Surrogate-model predictions

Q: What does ML-HSE06 give for the Cl_C-Ti_C pair in 4H-SiC (P63mc) (remark: shallow levels aren't counted)?
A: The distance of the +3/+2 level below the conduction band is 1.45 eV.

Q: What does ML-estimated HSE06 give for the first-neighbour pair formed by the O interstitial and B at a site normally held by Hf in monoclinic HfO2 (remark: shallow levels aren't counted)?
A: The transition level below conduction band (+2/+1) is 5.14 eV.